Properties predicted by machine learning for possibly hypothetical materials (not calculations):

Calculations on TiCuBiPd4Rh (space group #1) with ML-DFT-r2SCAN yield a predicted bandgap of 0.00 eV.